Estimated by a model fitted to DFT

GaN, Mn–vacancy pair moving on the Ga sublattice, 1+ charge state | ML-predicted r2SCAN | migration barrier: 2.7 eV
beta-SiC, Beᵢ-O_C pair | estimated HSE06 (remark: shallow levels aren't counted) | (4+/2+) charge transition level above the VBM: 0.27 eV
rhombohedral LaAlO₃ in R3̄c, #167, Fe_La-Ca_Al pair | estimated HSE06 (remark: shallow levels aren't counted) | (+/0) charge transition level above the VBM: 0.64 eV
AlN, Zn_Al-Sn_Al pair | ML-HSE06 | E_bind for Sn_Al⁻ + Zn_Al⁻ → (Sn_Al-Zn_Al)²⁻ (energy released on pairing): -0.31 eV
BN in P63/mmc, Ru migration by the interstitial mechanism, hexagonal, charge +1 | ML-predicted r2SCAN | migration barrier: 0.44 eV
monoclinic ZrO2 in P21/c, B on Zr's site next to Cl on O's site | ML-HSE06 | E_bind for B_Zr⁺ + Cl_O⁺ → (B_Zr-Cl_O)²⁺ (energy released on pairing): 2.18 eV
beta-Ga₂O₃ in C2/m, #12, Vac_Ga-Na_Ga pair | ML-estimated HSE06 | E_bind for neutral pair from neutral constituents (energy released on pairing): 2.35 eV
WSe₂ in P6₃/mmc, #194, Taᵢ diffusion, bulk 2H, 3+ charge state | ML-estimated r2SCAN | migration barrier: 1.83 eV
monoclinic HfO2 in P21/c, Be on Hf's site next to interstitial Mn | ML-estimated HSE06 | E_bind for Be_Hf²⁻ + Mnᵢ⁻ → (Be_Hf-Mnᵢ)³⁻ (energy released on pairing): 0.54 eV
Si, Bi–vacancy pair moving on the Si sublattice, 2- charge state | estimated HSE06 | migration barrier: 1.78 eV
GaAs, Se_As-Cl_As pair | ML-HSE06 | E_bind for neutral pair from neutral constituents (energy released on pairing): 0.31 eV
Sc₂O₃ in Ia3̄, #206, Taᵢ diffusion, bixbyite, 5+ charge state | estimated HSE06 | migration barrier: 2.5 eV
rutile SnO2 in P42/mnm, Be on Sn's site next to Ta on Sn's site | ML-HSE06 | E_bind for neutral pair from neutral constituents (energy released on pairing): 2.66 eV
MgO, Nᵢ-In_Mg pair | ML-estimated HSE06 (remark: shallow levels aren't counted) | (2+/+) charge transition level above the VBM: 1.78 eV
CuAu-I ordered InGaAs2 in P-4m2, Cu on In's site next to Si on Ga's site, an ordered alloy | ML-predicted HSE06 | E_bind for neutral pair from neutral constituents (energy released on pairing): 0.91 eV
α-quartz GeO₂, Y_Ge-Lu_Ge pair | ML-estimated HSE06 (remark: shallow levels aren't counted) | (−/2−) charge transition level above the VBM: 3.1 eV
alpha-Al₂O₃ in R3̄c, #167, Fᵢ-Ba_Al pair | ML-HSE06 | E_bind for n-type limit, E_F = E_c (energy released on pairing): 0.35 eV
C in Fd-3m, Be on C's site next to Sb on C's site | ML-estimated HSE06 | E_bind for Be_C⁻ + Sb_C⁺ → (Be_C-Sb_C)⁰ (energy released on pairing): 2.85 eV
HfZrO4 in Pc, Mg on Hf's site next to interstitial H, an ordered alloy | ML-estimated HSE06 | E_bind for neutral pair from neutral constituents (energy released on pairing): 4.82 eV
molybdenite (MoS₂) in P6₃/mmc, #194, Ti_Mo-Mg_Mo pair | surrogate HSE06 (remark: shallow levels aren't counted) | (2−/3−) charge transition level above the VBM: 1.19 eV
HfSiO₄ in I4₁/amd, #141, P–vacancy pair moving on the O sublattice, zircon-type, 1+ charge state | ML-r2SCAN | migration barrier: 2.53 eV
GaSb, Hᵢ-O_Sb pair | surrogate HSE06 | E_bind for n-type limit, E_F = E_c (energy released on pairing): 1.13 eV
CdTe, Si_Cd-C_Cd pair | surrogate HSE06 (remark: shallow levels aren't counted) | (2+/0) charge transition level above the VBM: 1.25 eV
sinoite (Si₂N₂O), pair made of vanadium at an interstitial site and a substitutional As impurity at the O site | ML-predicted HSE06 (remark: shallow levels aren't counted) | (2+/+) charge transition level above the VBM: 1.94 eV
SnO in P4/nmm, #129, Tiᵢ diffusion, tetragonal, 2+ charge state | ML-estimated HSE06 | migration barrier: 1.08 eV
Ge, Siᵢ diffusion, neutral charge state | estimated r2SCAN | migration barrier: 0.56 eV
InP, Lu_In-C_P pair | estimated HSE06 | E_bind for C_P⁻ + Lu_In⁰ + h⁺ → (C_P-Lu_In)⁰ (energy released on pairing): 0.11 eV
WS₂ in P6₃/mmc, #194, Pᵢ diffusion, bulk 2H, 1+ charge state | surrogate HSE06 | migration barrier: 1.03 eV
cubic In₂O₃, Hᵢ-La_In pair | surrogate HSE06 | E_bind for n-type limit, E_F = E_c (energy released on pairing): 0.18 eV
ZnO, Cuᵢ-Si_O pair | ML-HSE06 (remark: shallow levels aren't counted) | (4+/2+) charge transition level above the VBM: 0.19 eV